# Values estimated by a neural network for possibly hypothetical materials (not first-principles results)

ML-r²SCAN gives amorphous yttrium hafnium oxide (Y₀.₇Hf₀.₃O₁.₆₅) (remark: a learned potential made the glass) a static dielectric constant of 19.0.